Approximate values from a learned model for possibly hypothetical materials (not simulated directly):

RbTeH3 [R3m], (11-20) surface by ML-r²SCAN+rVV10 → ionization energy 4.71 eV
Nowotny–Juza lithium zinc phosphide (110) by ML-r2SCAN → ionization energy 4.17 eV
AgMg4RhF12 [I41md], (100) surface by ML-r2SCAN → ionization energy 6.73 eV
triclinic F9MgSn2 (2-10) [P-1, no. 2] by ML-r2SCAN → ionization energy 8.00 eV
tetragonal dialuminium titanium pentaoxide (101) [P4_2/mnm, no. 136] by ML-r2SCAN → ionization energy 7.05 eV
monoclinic Bi3SbSe3 (001) [P2_1/m, no. 11] by ML-r²SCAN+D4 → ionization energy 5.20 eV
rhombohedral Bi3O6Y (11-20) [R-3, no. 148] by ML-r2SCAN → ionization energy 4.75 eV
K2Cu3O4 [C2/c], (110) surface by ML-r2SCAN → ionization energy 3.18 eV
KAm(NH2)4 [C2/c], (11-1) surface by ML-r2SCAN → ionization energy 2.96 eV
triclinic Cl5Na2Tl (001) [P-1, no. 2] by ML-r²SCAN+rVV10 → ionization energy 8.02 eV
CuHgSi3As5 [C2], (001) surface by ML-r2SCAN → ionization energy 4.76 eV
rhombohedral MgO6Sc2Sn (12-32) [R3, no. 146] by ML-r2SCAN → ionization energy 5.98 eV
tetragonal N4WZn3 (110) [I-42m, no. 121] by ML-r2SCAN → ionization energy 5.68 eV
Ca3SiSe [I-4], (211) surface by ML-r2SCAN → ionization energy 2.90 eV
orthorhombic InLuO3 (010) [Pnma, no. 62] by ML-r²SCAN+U → ionization energy 6.25 eV
tetragonal Br7Fe2K3 (001) [I4/mmm, no. 139] by ML-r2SCAN → ionization energy 4.54 eV
CsCdGaTe3 [C2/c], (001) surface by ML-r2SCAN → ionization energy 4.50 eV
monoclinic As2Ge2Se6 (010) [P2_1/c, no. 14] by ML-r²SCAN+rVV10 → ionization energy 5.52 eV
GdPS4 [I41/amd], (100) surface by ML-r2SCAN → ionization energy 6.61 eV
trigonal Ba3Ga2Ge4O14 (10-10) [P321, no. 150] by ML-r2SCAN → ionization energy 5.94 eV
trigonal CsO6Se2Tl3 (11-21) [P-3, no. 147] by ML-r2SCAN → ionization energy 5.25 eV
Ba9Sr3Sn4Se16O4 [P21/c], (102) surface by ML-r2SCAN → ionization energy 4.43 eV
tetragonal Cd2CuGaS4 (102) [I-42m, no. 121] by ML-r2SCAN → ionization energy 5.44 eV
monoclinic AgSe2Y (100) [P2_1/c, no. 14] by ML-r2SCAN → ionization energy 5.81 eV
orthorhombic NiO5Zr2 (111) [Pnma, no. 62] by ML-r²SCAN+U+rVV10 → ionization energy 6.23 eV
monoclinic Cl9In2U3 (10-1) [C2/m, no. 12] by ML-r2SCAN → ionization energy 4.01 eV
orthorhombic GeNiO3 (102) [Pnma, no. 62] by ML-r²SCAN+U → ionization energy 6.84 eV
tetragonal Hf2O8SiTi (103) [I-4, no. 82] by ML-r2SCAN → ionization energy 7.20 eV
orthorhombic Ca2HfO4 (101) [Pnma, no. 62] by ML-r2SCAN → ionization energy 4.71 eV
tetragonal AlCuGeS4 (102) [I-4, no. 82] by ML-r2SCAN → ionization energy 5.74 eV
orthorhombic Ba2O3Zn (010) [Imm2, no. 44] by ML-r2SCAN → ionization energy 2.68 eV
triclinic Hg6O10S2TiZr2 (100) [P-1, no. 2] by ML-r2SCAN → ionization energy 6.28 eV